Machine-learning estimates, not calculations

formula, theory, remark, result
I4₁/amd ThSiO₄(110) with a Cmcm SnSe(010) overlayer, ML-predicted r2SCAN+rVV10, -, work of interfacial separation 0.4 J m⁻²
CuAu(101) on SnO2(100) (rutile structure), ML-predicted r2SCAN+rVV10, this method failed a lab check: a work of adhesion's change between two substrates, work of separation (WoS) 0.9 J m⁻²
Pd(111) on MoC(10−11) (tungsten carbide structure), ML-predicted r2SCAN+rVV10, "this method has passed no lab check, and failed one on pairs that react", work of separation (WoS) 4.1 J m⁻²
Cmcm HfGe₂(001) with a P4₂/mnm V₈N(110) overlayer, ML-predicted r2SCAN+rVV10, -, work of interfacial separation 3.8 J m⁻²
Pm-3m TiRu(100) with a Pm-3m FeRh(100) overlayer, ML-predicted r2SCAN+rVV10, -, work of interfacial separation 5.5 J m⁻²
R-3m Ba₃As₂O₈(01-12) with a P4/mmm NbIr(110) overlayer, ML-predicted r2SCAN+rVV10, this method failed a lab check: work of separation, work of interfacial separation 1.3 J m⁻²
Pm-3m TlCl(110) with a Pm-3m LuMg(100) overlayer, ML-predicted r2SCAN+rVV10, this method failed a lab check: work of separation, work of interfacial separation 1.4 J m⁻²
C2/m Ni₃Sn₄(100) with a Pbcn Mo₂C(010) overlayer, ML-predicted r2SCAN+rVV10, -, work of interfacial separation 3.7 J m⁻²
P4/mbm Ta3B2(100) on Pnma TcP3(100), ML-predicted r2SCAN+rVV10, this method failed a lab check: work of separation, work of interfacial separation 3.6 J m⁻²
R3m NiS(02-21) on Fm-3m K2Te(110), ML-predicted r2SCAN+rVV10, this method failed a lab check: work of separation, work of interfacial separation 0.6 J m⁻²
I4/mmm Ca₄As₂O(103) with an I-42d CuGaSe₂(101) overlayer, ML-predicted r2SCAN+rVV10, -, work of interfacial separation 1.2 J m⁻²
Pm-3m TbMg(100) with a Pm-3m TbZn(100) overlayer, ML-predicted r2SCAN+rVV10, -, work of interfacial separation 2.5 J m⁻²
P6₃/mcm Zr₅Ge₃(10-10) with a R-3m Ti₅Al₂C₃(0001) overlayer, ML-predicted r2SCAN+rVV10, -, work of interfacial separation 3.8 J m⁻²
P42/mmc PtS(101) on R3m GeTe(11-20), ML-predicted r2SCAN+rVV10, -, work of interfacial separation 0.9 J m⁻²
P-3m1 CaMg₂N₂(0001) with an Im-3m Li(110) overlayer, ML-predicted r2SCAN+rVV10, this method failed a lab check: work of separation, work of interfacial separation 0.7 J m⁻²
Pmn2₁ Ag₃AsS₄(010) with a P-3m1 CaI₂(0001) overlayer, ML-predicted r2SCAN+rVV10, -, work of interfacial separation 0.2 J m⁻²
I4/mcm V₅Si₃(101) with a Pm-3m NdZn(110) overlayer, ML-predicted r2SCAN+rVV10, -, work of interfacial separation 3 J m⁻²
Sc(0001) on B-ended W2B(001) (CuAl2 structure), ML-predicted r2SCAN+rVV10, "this method has passed no lab check, and failed one on pairs that react", work of separation (WoS) 4.2 J m⁻²
Pm-3m ZrRh₃(111) with a P6/mmm LaGa₂(0001) overlayer, ML-predicted r2SCAN+rVV10, -, work of interfacial separation 3.7 J m⁻²
Fm-3m CaSe(100) with a Fd-3m YNi₂(111) overlayer, ML-predicted r2SCAN+rVV10, this method failed a lab check: work of separation, work of interfacial separation 1.3 J m⁻²
Pna2₁ ZnCl₂(110) with a Pmmn Ag₃Sn(100) overlayer, ML-predicted r2SCAN+rVV10, this method failed a lab check: work of separation, work of interfacial separation 0.5 J m⁻²
I4₁/amd TaBO₄(100) with a Cmcm BaPdS₂(110) overlayer, ML-predicted r2SCAN+rVV10, -, work of interfacial separation 0.7 J m⁻²
Fm-3m ZrB₁₂(111) with a Cmcm ZrSi(010) overlayer, ML-predicted r2SCAN+rVV10, -, work of interfacial separation 3.9 J m⁻²
Pm-3n Nb₃Te(111) with a P6₃mc Ru₇B₃(0001) overlayer, ML-predicted r2SCAN+rVV10, -, work of interfacial separation 5.6 J m⁻²